# Estimates from a network trained on simulations (not calculations)

According to ML-r2SCAN+rVV10, monoclinic C3N3F3 (space group C2/c) (remark: without LO-TO splitting) has a top zone-centre optical mode of 1999 cm^-1.
According to ML-r²SCAN, monoclinic Sr3Ir6Se8S4 (space group C2/c) (remark: without LO-TO splitting) has a top zone-centre optical mode of 373 cm^-1.
According to ML-r²SCAN, orthorhombic La3Y9Te6C4Se2 (space group Pmm2) (remark: without LO-TO splitting) has a top zone-centre optical mode of 479 cm^-1.
According to ML-r2SCAN+U, Mn4Cd4GeRu3O16 (space group Pnma) (remark: without LO-TO splitting) has a top zone-centre optical mode of 731 cm^-1.
According to ML-r²SCAN, triclinic Sr2Pt7O18 (space group P-1) (remark: without LO-TO splitting) has a top zone-centre optical mode of 729 cm^-1.
At the ML-r²SCAN level, hexagonal CaPd5 (space group P6/mmm) (remark: without LO-TO splitting) shows a top zone-centre optical mode of 256 cm^-1.
At the ML-r²SCAN level, monoclinic NaSrC3O3N3 (space group C2/c) (remark: without LO-TO splitting) shows a top zone-centre optical mode of 1691 cm^-1.
According to ML-r²SCAN, orthorhombic GdScO3 (space group Pnma) (remark: without LO-TO splitting) has a top zone-centre optical mode of 667 cm^-1.
At the ML-r2SCAN+U level, tetragonal NaYCu2O4 (space group I4/mmm) (remark: without LO-TO splitting) shows a top zone-centre optical mode of 591 cm^-1.
At the ML-r²SCAN level, monoclinic Tl3In3Se2Te4 (space group C2/m) (remark: without LO-TO splitting) shows a top zone-centre optical mode of 182 cm^-1.
At the ML-r²SCAN level, Na2MgGeO4 (space group I-4) (remark: without LO-TO splitting) shows a top zone-centre optical mode of 754 cm^-1.
At the ML-r²SCAN level, triclinic Sc4Zr3O12 (space group P1) (remark: without LO-TO splitting) shows a top zone-centre optical mode of 728 cm^-1.
At the ML-r2SCAN+rVV10 level, orthorhombic LiGaTeS (space group Pnma) (remark: without LO-TO splitting) shows a top zone-centre optical mode of 417 cm^-1.
According to ML-r2SCAN+rVV10, rhombohedral Sr2Rh3Zn (space group R-3m) (remark: without LO-TO splitting) has a top zone-centre optical mode of 225 cm^-1.
According to ML-r²SCAN, trigonal La4AuIn12 (space group P3m1) (remark: without LO-TO splitting) has a top zone-centre optical mode of 159 cm^-1.
According to ML-r²SCAN, orthorhombic Sr4Al2ON4 (space group Cmce) (remark: without LO-TO splitting) has a top zone-centre optical mode of 772 cm^-1.